Estimated by a model fitted to DFT

1. Nb(110) on B-ended AlB2(0001) (aluminium diboride structure): ML-r2SCAN+rVV10 (remark: this method has passed no lab check, and failed one on pairs that react) work of separation W_sep 5.07 J/m2
2. film of cuprite Cu₂O(110) on orthorhombic Ba₂PdF₆(100): ML-r2SCAN+rVV10 work of separation W_sep 1 J/m2
3. film of hexagonal Ti₂AlC(0001) on orthorhombic Ir₂Si(001): ML-r2SCAN+rVV10 work of separation W_sep 5.37 J/m2
4. P63/mmc Ta2GaC(0001) on R-3m Sr3P2O8(0001): ML-r2SCAN+rVV10 (remark: this method failed a lab check: work of separation) work of separation W_sep 0.48 J/m2
5. film of Na(110) on ZnO(112̄0): ML-r2SCAN+rVV10 (remark: this method failed a lab check: a work of adhesion's change between two substrates) work of separation W_sep 0.89 J/m2
6. Fd-3m LaRu2(111) on Fm-3m RbBr(110): ML-r2SCAN+rVV10 (remark: this method failed a lab check: work of separation) work of separation W_sep 0.55 J/m2
7. film of H-phase Ti₂AlN(0001) on orthorhombic Y₃Ge₅(010): ML-r2SCAN+rVV10 work of separation W_sep 3.11 J/m2
8. film of CsCl-type ErMg(100) on Mn5Si3-type Ti₅Si₃(0001): ML-r2SCAN+rVV10 work of separation W_sep 2.85 J/m2
9. film of monoclinic NbSe₃(101̄) on monoclinic TaS₃(101̄): ML-r2SCAN+rVV10 work of separation W_sep 0.31 J/m2
10. film of hexagonal Pm(0001) on tetragonal Ta₂Ni(110): ML-r2SCAN+rVV10 work of separation W_sep 3.6 J/m2
11. film of monoclinic Ga₂O₃(100) on tetragonal Sr₄As₂O(001): ML-r2SCAN+rVV10 work of separation W_sep 0.72 J/m2
12. film of orthorhombic V₃B₄(001) on orthorhombic ZnCl₂(010): ML-r2SCAN+rVV10 (remark: this method failed a lab check: work of separation) work of separation W_sep 1.71 J/m2
13. film of Rh(001) on LaScO₃(010): ML-r2SCAN+rVV10 (remark: this method failed a lab check: a work of adhesion's change between two substrates) work of separation W_sep 1.69 J/m2
14. Pm-3m NbIr3(111) on P63/mmc AlTi4N3(0001): ML-r2SCAN+rVV10 work of separation W_sep 5.85 J/m2
15. P63/mmc Nb4AlC3(0001) on Fm-3m BaS(100): ML-r2SCAN+rVV10 (remark: this method failed a lab check: work of separation) work of separation W_sep 1.17 J/m2
16. film of rhombohedral TlBiS₂(101̄4) on SiC(110) (F4̄3m): ML-r2SCAN+rVV10 work of separation W_sep 1.86 J/m2
17. film of Mn5Si3-type Y₅Si₃(101̄0) on cubic BaF₂(110): ML-r2SCAN+rVV10 (remark: this method failed a lab check: work of separation) work of separation W_sep 1.07 J/m2
18. film of hexagonal WN(0001) on cubic PtAl(100): ML-r2SCAN+rVV10 work of separation W_sep 4.37 J/m2
19. R-3 BiI3(0001) on Fm-3m Cs2TeBr6(111): ML-r2SCAN+rVV10 work of separation W_sep 0.18 J/m2
20. P42/mnm IrO2(110) on P-62m Pd2Ge(10-10): ML-r2SCAN+rVV10 work of separation W_sep 2.14 J/m2
21. film of cubic MgAg(110) on cubic TiNiSn(110): ML-r2SCAN+rVV10 (remark: this method failed a lab check: work of separation) work of separation W_sep 2.45 J/m2
22. film of hexagonal TaSi₂(0001) on cubic LaRu₂(111): ML-r2SCAN+rVV10 work of separation W_sep 3.17 J/m2
23. film of rhombohedral Y₂C(101̄4) on tetragonal PtS(101): ML-r2SCAN+rVV10 (remark: this method failed a lab check: work of separation) work of separation W_sep 3.17 J/m2
24. film of La(111) on K-terminated KMgF₃(001): ML-r2SCAN+rVV10 (remark: this method failed a lab check: a work of adhesion's change between two substrates) work of separation W_sep 0.52 J/m2
25. film of hexagonal Mo₂GaC(0001) on cubic HfB₁₂(100): ML-r2SCAN+rVV10 work of separation W_sep 5.21 J/m2
26. film of cubic FeCo(110) on M'-type GdTaO₄(001): ML-r2SCAN+rVV10 (remark: this method failed a lab check: work of separation) work of separation W_sep 1.46 J/m2
27. film of rhombohedral PtTe(0001) on hexagonal Hf(0001): ML-r2SCAN+rVV10 work of separation W_sep 2.35 J/m2
28. I4/m Ta4N5(001) on I4/mmm MoSi2(001): ML-r2SCAN+rVV10 work of separation W_sep 2.28 J/m2
29. film of L12-ordered CuAu₃(110) on monoclinic Pd₇Se₂(001): ML-r2SCAN+rVV10 work of separation W_sep 2.41 J/m2
30. film of hexagonal WC(112̄0) on wurtzite-derived Zn₂PN₃(100): ML-r2SCAN+rVV10 (remark: this method failed a lab check: work of separation) work of separation W_sep 2.05 J/m2
31. film of ε-ZnO₂H₂(001) on orthorhombic AlGaN₂(010) [wurtzite (10-10)]: ML-r2SCAN+rVV10 work of separation W_sep 1.95 J/m2
32. Pm-3m PrB6(111) on Pm-3m BaZrO3(100): ML-r2SCAN+rVV10 (remark: this method failed a lab check: work of separation) work of separation W_sep 1.1 J/m2